Estimated by a model fitted to DFT

{"compound": "orthorhombic YGe3 (010) on a hexagonal WSe2 (0001) substrate", "method": "ML-predicted r2SCAN+rVV10", "remark": "this method failed a lab check: work of separation", "work of separation [J/m²]": 1.18}
{"compound": "orthorhombic PtSi (100) on a monoclinic MnPS3 (001) substrate", "method": "ML-predicted r2SCAN+rVV10", "remark": "this method failed a lab check: work of separation", "work of separation [J/m²]": 0.6}